O impurity in W at T = 600 K by ML-r2SCAN -> intergranular segregation free energy -3.16 eV
Zr impurity in Ta at T = 850 K by ML-r2SCAN -> intergranular segregation free energy -0.51 eV
Cd impurity in Al at T = 800 K by ML-r2SCAN -> intergranular segregation free energy -0.37 eV
Na impurity in Ag at T = 900 K by ML-r2SCAN -> intergranular segregation free energy -0.23 eV
Ba impurity in Ru at T = 550 K by ML-r2SCAN -> intergranular segregation free energy -1.93 eV
fluorine in hexagonal close-packed cobalt at 850 K by ML-r2SCAN -> intergranular segregation free energy -1.10 eV
Mg impurity in Cu at T = 850 K by ML-r2SCAN -> intergranular segregation free energy -0.44 eV
Tc in Cu at 550 K by ML-r2SCAN -> intergranular segregation free energy -0.30 eV
Sn impurity in Cu at T = 800 K by ML-r2SCAN -> intergranular segregation free energy -0.60 eV
Li impurity in Ag at T = 550 K by ML-r2SCAN -> intergranular segregation free energy -0.09 eV
Cl in Pd at 700 K by ML-r2SCAN -> intergranular segregation free energy -0.84 eV
Mn impurity in Ni at T = 800 K by ML-r2SCAN -> intergranular segregation free energy -0.21 eV